Properties predicted by machine learning for materials that may not exist (not simulated directly):

Crystal, Functional, Remark, Static relative permittivity
zirconium zinc tungsten indium oxide glass (Zr0.81Zn0.1W0.05In0.04O1.93), ML-DFT-r2SCAN, a learned potential made the glass, 22.7
"Se-Ga-Ti glass (15 at.% Ga and 3 at.% Ti, balance Se)", ML-DFT-r2SCAN, a learned potential made the glass, 10.9
"titanium tellurium indium zinc oxide glass (Te/(Ti+Te+In+Zn) = 0.29, In/(Ti+Te+In+Zn) = 0.16, Zn/(Ti+Te+In+Zn) = 0.11)", ML-DFT-r2SCAN, a learned potential made the glass, 22.3
"Se-Te-Ge glass (33 at.% Te and 17 at.% Ge, balance Se)", ML-DFT-r2SCAN, a learned potential made the glass, 14.3
"zirconium lanthanum aluminum oxide glass (La/(Zr+La+Al) = 0.19, Al/(Zr+La+Al) = 0.14)", ML-DFT-r2SCAN, a learned potential made the glass, 22.3
calcium boron oxide glass (B/(Ca+B) = 0.46), ML-DFT-r2SCAN, a learned potential made the glass, 9.7
"Se-Ge-Ga glass (24 at.% Ge and 22 at.% Ga, balance Se)", ML-DFT-r2SCAN, a learned potential made the glass, 15.8
"SiLaON glass (32.5 at.% Si, 8.1 at.% La, 23.8 at.% O and 35.6 at.% N)", ML-DFT-r2SCAN, a learned potential made the glass, 11.4
"Te-Nb-Se-S glass (33 at.% Nb, 13 at.% Se and 10 at.% S, balance Te)", ML-DFT-r2SCAN, a learned potential made the glass, 19.6
"SiYON glass (26 at.% Si, 14.6 at.% Y, 30.3 at.% O and 29.1 at.% N)", ML-DFT-r2SCAN, a learned potential made the glass, 12.0
"Si-O glass (34 at.% O, balance Si, 1.778 g/cm3)", ML-DFT-r2SCAN, a learned potential made the glass, 8.7
"ZnSiAlON glass (32.5 at.% Zn, 9.2 at.% Si, 6.8 at.% Al, 31.9 at.% O and 19.5 at.% N)", ML-DFT-r2SCAN, a learned potential made the glass, 11.3
amorphous Cu53Ge28Zr19 oxynitride with 47% N, ML-DFT-r2SCAN, a learned potential made the glass, 16.6
tellurium hafnium yttrium oxide glass (Te0.82Hf0.12Y0.06O1.97), ML-DFT-r2SCAN, a learned potential made the glass, 19.9
"niobium gallium tantalum oxide glass (Ga/(Nb+Ga+Ta) = 0.2, Ta/(Nb+Ga+Ta) = 0.09)", ML-DFT-r2SCAN, a learned potential made the glass, 19.0
"silicon aluminum magnesium oxide glass (Al/(Si+Al+Mg) = 0.4, Mg/(Si+Al+Mg) = 0.08)", ML-DFT-r2SCAN, a learned potential made the glass, 5.71
"Se-Na glass (46 at.% Na, balance Se)", ML-DFT-r2SCAN, a learned potential made the glass, 11.5
hafnium lithium oxide glass (Li/(Hf+Li) = 0.47), ML-DFT-r2SCAN, a learned potential made the glass, 15.5
tantalum tin oxide glass (Sn/(Ta+Sn) = 0.42), ML-DFT-r2SCAN, a learned potential made the glass, 16.3
"tantalum gallium niobium silicon oxide glass (Ga/(Ta+Ga+Nb+Si) = 0.28, Nb/(Ta+Ga+Nb+Si) = 0.27, Si/(Ta+Ga+Nb+Si) = 0.14)", ML-DFT-r2SCAN, a learned potential made the glass, 13.2
"silicon titanium aluminum oxide glass (Ti/(Si+Ti+Al) = 0.21, Al/(Si+Ti+Al) = 0.04)", ML-DFT-r2SCAN, a learned potential made the glass, 5.28
amorphous Si63N27H10 at 2.235 g/cm³, ML-DFT-r2SCAN, a learned potential made the glass, 11.8
"SiYON glass (27.3 at.% Si, 14.7 at.% Y, 20.9 at.% O and 37.1 at.% N)", ML-DFT-r2SCAN, a learned potential made the glass, 12.7
"tin indium aluminum germanium oxide glass (In/(Sn+In+Al+Ge) = 0.17, Al/(Sn+In+Al+Ge) = 0.07, Ge/(Sn+In+Al+Ge) = 0.06)", ML-DFT-r2SCAN, a learned potential made the glass, 14.3
"titanium niobium barium zirconium oxide glass (Nb/(Ti+Nb+Ba+Zr) = 0.3, Ba/(Ti+Nb+Ba+Zr) = 0.2, Zr/(Ti+Nb+Ba+Zr) = 0.14)", ML-DFT-r2SCAN, a learned potential made the glass, 21.8
"WYSrON glass (23.4 at.% W, 7.3 at.% Y, 4.2 at.% Sr, 24.7 at.% O and 40.4 at.% N)", ML-DFT-r2SCAN, a learned potential made the glass, 18.3
scandium tantalum oxide glass (Sc0.92Ta0.08O1.58), ML-DFT-r2SCAN, a learned potential made the glass, 21.0
"SiYBAlON glass (17.7 at.% Si, 10.1 at.% Y, 8.4 at.% B, 5.9 at.% Al, 28.9 at.% O and 28.9 at.% N)", ML-DFT-r2SCAN, a learned potential made the glass, 10.3
amorphous Sb14Ge18As27Te41, ML-DFT-r2SCAN, a learned potential made the glass, 27.3
amorphous Si87Au7B6 oxide, ML-DFT-r2SCAN, a learned potential made the glass, 3.99
HZO glass (Hf:Zr = 96:4), ML-DFT-r2SCAN, a learned potential made the glass, 19.5
"Te-Se-S-Ba glass (29 at.% Se, 21 at.% S and 16 at.% Ba, balance Te)", ML-DFT-r2SCAN, a learned potential made the glass, 20.7